Estimated by a model fitted to DFT

estimated HSE06 predicts that the C_Al substitutional defect paired with C substituting for Al at nearest-neighbour distance in wurtzite AlN (P63mc) (remark: shallow levels aren't counted) has a transition level above valence band (+2/0) of 2.82 eV.
surrogate HSE06 predicts that substitutional Zn on the Ga sublattice next to interstitial Ni in zinc-blende GaAs has a charge-conserving binding energy for Zn_Ga(-1) + Ni_i(+2) → Zn_Ga–Ni_i(+1) of 0.81 eV.
ML-predicted r2SCAN predicts that Fe atom at an interstitial site carrying total charge +3 in HfO2 (monoclinic) has a migration barrier of 3.33 eV.
ML-estimated HSE06 gives the La_Zn-Sr_Ga complex in InGaZnO4 (P2/m) (an ordered alloy) a Fermi-level-dependent binding energy at mid-gap of 0.4 eV.
ML-HSE06 gives the 1NN complex of the Ge-on-Hf substitution with Re occupying one Si site in HfSiO4 (I41/amd) (remark: shallow levels aren't counted) a -3/-4 level, VBM-referenced of 7.05 eV.
ML-estimated HSE06 predicts that Al occupying one Si site and one Be atom in an interstitial position on neighbouring sites in 4H-SiC has a binding energy with pair and constituents neutral of 2.38 eV.
ML-estimated HSE06 gives the W_Cd substitutional defect with a single Cu interstitial as its nearest neighbour in zinc-blende CdTe (remark: shallow levels aren't counted) an energy of the +2/+1 transition below the conduction band bottom of 0.91 eV.
ML-estimated HSE06 gives the nearest-neighbour configuration of a single P atom replacing Hf and the Mg_Hf substitutional defect in HfZrO4 (Pc) (an ordered alloy) a binding energy with the Fermi level at mid-gap of 0.73 eV.
ML-predicted HSE06 gives Ga on In's site next to Y on In's site in ZB InP a neutral complex dissociation energy of 0.02 eV.
estimated HSE06 predicts that an extra Cu atom between lattice sites and one Nb atom in place of a host Al atom side by side in zinc-blende AlAs (remark: shallow levels aren't counted) has a thermodynamic +2/+1 level above the valence band of 0.64 eV.
estimated HSE06 gives Sr at a site normally held by Si with a single Na interstitial as its nearest neighbour in beta-Si3N4 (P63/m) (remark: shallow levels aren't counted) a transition level above valence band (0/-1) of 1.58 eV.
ML-HSE06 gives interstitial Fe next to interstitial vanadium (V, which isn't a vacancy) in bixbyite In2O3 (Ia-3) (remark: shallow levels aren't counted) a (3+/2+) charge transition level above the VBM of 2.01 eV.
ML-estimated HSE06 predicts that the Cl_Te-Na_i pair in sphalerite ZnTe has a binding energy (positive if they attract) (Cl_Te(-1) + Na_i(+1) → Cl_Te–Na_i(0)) of 0.65 eV.
ML-HSE06 predicts that a complex of a Nb_Mo substitution and rhenium at a molybdenum site in molybdenite (MoS2) (P63/mmc) (remark: shallow levels aren't counted) has a transition level above valence band (0/-1) of 1.42 eV.
estimated r2SCAN predicts that diffusing Br interstitials carrying total charge -1 in rutile SnO2 has a kinetic barrier to long-range diffusion of 0.3 eV.
ML-r2SCAN predicts that the +3 state of Fe(i) in Si2N2O (orthorhombic) has a migration barrier of 0.65 eV.
ML-predicted HSE06 gives substitutional Na on the Ga sublattice paired with a Zr_Ga substitution in zinc-blende GaSb a binding energy (positive if they attract) (Fermi level at the valence band's top) of 0.32 eV.
ML-estimated HSE06 predicts that Au substituting for Si adjacent to one Ag atom in place of a host Si atom in silicon has a binding energy (positive if they attract) (Fermi level at mid-gap) of 1.72 eV.
ML-HSE06 gives substitutional tungsten on the gallium sublattice paired with an extra, interstitial nitrogen atom in wurtzite GaN a binding energy (positive if they attract) (W_Ga(+1) + N_i(0) → W_Ga–N_i(+1)) of 1.94 eV.
ML-predicted HSE06 gives Sn substituting for Zn next to a C interstitial in wurtzite ZnO an energy gain upon Sn_Zn(+2) + C_i(0) → Sn_Zn–C_i(+2) of 0.25 eV.
estimated r2SCAN gives F_Ta bound to a nearest-neighbour Ta vacancy in Ta (Im-3m) (bcc) a diffusion barrier of 1.13 eV.
ML-predicted HSE06 gives In on the Si site paired with the Ge vacancy in SiGe, ordered as zinc blende (the real alloy is random) an energy released by the reaction In_Si(-1) + v_Ge(-2) → In_Si–v_Ge(-3) of 0.78 eV.
ML-r2SCAN gives Bi_C with a neighbouring V_C [+1] in diamond a migration barrier of 11.42 eV.
surrogate HSE06 gives the nearest-neighbour configuration of a single Mg atom replacing Ti and one Zr atom in place of a host Ti atom in rutile TiO2 an energy lowering upon pairing, Mg_Ti(0) + Zr_Ti(0) → Mg_Ti–Zr_Ti(0) of 0.05 eV.